Surrogate-model predictions

Task: estimate the ML-r2SCAN+rVV10 result for rock-salt HoS(100) on a cubic ZrRu(111) substrate.
Answer: work of separation 2.55 J/m²

Task: estimate the ML-r2SCAN+rVV10 result for trigonal GeO2(10-10) on an orthorhombic Si2N2O(100) substrate.
Answer: work of separation 4.79 J/m²

Q: What does ML-r2SCAN+rVV10 give for anti-ThCr2Si2-type Gd2BiO2(101) on a tetragonal TiH2(112) substrate?
A: The work of separation is 1.41 J/m².

Q: What does ML-r2SCAN+rVV10 give for trigonal ZrTe2(0001) on a cubic LaMg2(111) substrate?
A: The work of separation is 1.33 J/m².